Surrogate-model predictions

{"formula": "α-Al2O3", "case": "C at a site normally held by Al and the Sn-on-Al substitution side by side", "xc": "estimated HSE06", "remark": "shallow levels aren't counted", "thermodynamic +2/+1 level above the valence band [eV]": 4.38}
{"formula": "SiC", "sg": "F-43m", "case": "migration of interstitial Fe, 3C, charge +3", "xc": "surrogate r2SCAN", "activation energy for migration [eV]": 3.05}
{"formula": "α-quartz SiO2", "case": "Li_i-Na_i pair", "xc": "ML-predicted HSE06", "remark": "shallow levels aren't counted", "+2/0 thermodynamic level below the CBM [eV]": 2.66}
{"formula": "rhombohedral perovskite LaAlO3", "case": "Hf_Al-Sc_Al complex", "xc": "ML-predicted HSE06", "neutral-state association energy [eV]": 0.07}
{"formula": "quartz-type GeO2", "case": "Sc on Ge's site next to interstitial F", "xc": "ML-predicted HSE06", "remark": "shallow levels aren't counted", "transition level above valence band (-1/-2) [eV]": 2.91}
{"formula": "β-Ga2O3", "case": "Sr on Ga's site next to interstitial Li", "xc": "ML-predicted HSE06", "remark": "shallow levels aren't counted", "+1/0 level, VBM-referenced [eV]": 0.62}
{"formula": "zinc-blende GaSb", "case": "N_Sb-N_Sb pair", "xc": "estimated HSE06", "Fermi-level-dependent binding energy at mid-gap [eV]": -0.18}
{"formula": "monoclinic ZrO2", "case": "Te on O's site next to interstitial Cu", "xc": "surrogate HSE06", "binding energy (positive if they attract) (Te_O(+4) + Cu_i(+2) → Te_O–Cu_i(+6)) [eV]": -0.98}